A fitted model's guesses for known or invented materials:

Calculations on BaNi2(PO4)2 (Fm-3m) with ML-HSE06, on the structure from r2SCAN+U yield an ion-clamped dielectric constant of 3.10.
With ML-HSE06, we obtain for tetragonal ordered Ag₂CdSn₀.₂₅Si₀.₇₅S₄ (I4̄m2, no. 119) an ion-clamped dielectric constant of 5.56.
With ML-HSE06, we obtain for orthorhombic barium titanium iridium oxide Ba₄TiIrO₈ (Cmmm, no. 65) an ion-clamped dielectric constant of 4.65.
Calculations on rhombohedral barium manganese ruthenium oxide Ba₃Mn₂RuO₉ (R3m, no. 160) with ML-HSE06 yield an ion-clamped dielectric constant of 5.40.
With ML-r2SCAN, we obtain for tetragonal strontium thulium aluminum oxide SrTm₂Al₂O₇ (I4/mmm, no. 139) an ion-clamped dielectric constant of 3.80.
With ML-r2SCAN, we obtain for Li2CaThCl8 (P-1) an ion-clamped dielectric constant (r²SCAN) of 2.81.
Calculations on tetragonal Ba₄H₁₂C₆Br₅N₅ (P4/nmm, no. 129) with ML-HSE06 yield an ion-clamped dielectric constant of 3.00.
With ML-r2SCAN, we obtain for cubic ordered GaAs₀.₇₅Sb₀.₂₅ (P4̄3m, no. 215) an ion-clamped dielectric constant of 13.3.
Calculations on monoclinic Bi₄Mo₇O₃₈Te₄Y₂ (C2/c, no. 15) with ML-HSE06 yield an ion-clamped dielectric constant of 4.51.
With ML-r2SCAN and r2SCAN+rVV10, we obtain for triclinic F₂O₃Se₂ (P1̄, no. 2) an ion-clamped dielectric constant of 3.37.
Calculations on TiSn4Ge3O12 (I-42d) with ML-r2SCANh yield an ion-clamped dielectric constant of 4.10.
Calculations on monoclinic ordered SnZr₀.₆Ti₀.₄O₃ (Cm, no. 8) with ML-HSE06 yield an ion-clamped dielectric constant of 5.22.
Calculations on trigonal ClEu₂H₃ (P3̄m1, no. 164) with ML-HSE06 yield an ion-clamped dielectric constant of 5.04.
With ML-r2SCAN, we obtain for KLiNpTe3 (P21/m) an ion-clamped dielectric constant (r²SCAN) of 6.75.
Calculations on Hf2SnO6 (P42/nmc) with ML-HSE06 yield an ion-clamped dielectric constant of 4.10.
With ML-r2SCAN and r2SCAN+rVV10, we obtain for rhombohedral As₂STe₂ (R3̄m, no. 166) an ion-clamped dielectric constant of 28.7.
Calculations on Zn4Zr3TiO12 (Pm) with ML-r2SCAN yield an ion-clamped dielectric constant (r²SCAN) of 4.85.
With ML-HSE06, we obtain for cubic barium lead selenide Ba₃PbSe₄ (Pm3̄m, no. 221) an ion-clamped dielectric constant of 6.85.
Calculations on orthorhombic cobalt rhodium oxide CoRh₃O₆ (Pna2₁, no. 33) with ML-HSE06, on the structure from r2SCAN+U yield an ion-clamped dielectric constant of 10.0.
Calculations on tetragonal CO₄Ra₂ (I4/mmm, no. 139) with ML-r2SCANh yield an ion-clamped dielectric constant of 3.23.
With ML-r2SCAN and r2SCAN+rVV10, we obtain for triclinic C₁₃H₁₇NO₃ (P1̄, no. 2) an ion-clamped dielectric constant of 2.75.
Calculations on LiFeTe2 (P-1) with ML-r2SCAN0 yield an ion-clamped dielectric constant of 8.0.
With ML-r2SCANh, we obtain for cubic ordered Mg₀.₇₅Hg₀.₂₅Se (P4̄3m, no. 215) an ion-clamped dielectric constant of 5.08.
With ML-r2SCAN, we obtain for tetragonal barium beryllium gallium oxide Ba₂Be₂Ga₂O₇ (P4₃, no. 78) an ion-clamped dielectric constant of 3.32.